Estimates, from a fitted model

Columns: ML-estimated thermal expansion coefficient α [×10⁻⁶ K⁻¹]; ML-estimated ΔH_f [eV/atom]; ML-estimated bulk modulus [GPa]; ML-estimated coefficient of thermal conductivity [W m⁻¹ K⁻¹]
Ta0.98Nb0.02 | 6.7, -0.04, 198, 56
Ga4SiC4 | 8.3, 0.07, 155, 9.6
Cr1.2Ga0.8O3 | 7.0, -2.35, 210, 7.0
NdBaNaBr3 | 27.5, -1.97, 24.9, 3.51
LaMg13 | 21.1, -0.05, 37.1, 34.5
YbAs7 | 13.3, -0.33, 51, 5.5
SrTiF6 | 10.8, -3.83, 46.1, 2.02
LiS2 | 24.0, -0.75, 34.6, 2.91